# Learned estimates of DFT results for real and hypothetical materials (not first-principles results)

Compound & Space group & Theory & Remark & Result \\
\hline
RuAl on AlN(10-10) & - & ML-r²SCAN with HSE06 band edges & this method failed a lab check & electron Schottky barrier 2.92 eV \\
Hf$_2$Si(001) (I4/mcm) on top of BaO(100) (Fm-3m) & - & ML-r²SCAN+rVV10 & this method failed a lab check & work of interfacial separation 1.72 J/m^2 \\
monolayer SnS on a TiTe$_2$ electrode & - & ML-r²SCAN+rVV10 & - & work per unit area to rigidly separate the interface 0.33 J/m^2 \\
Ag5Fe & Cmmm & ML-r²SCAN & - & predicted electronic band gap 0.00 eV \\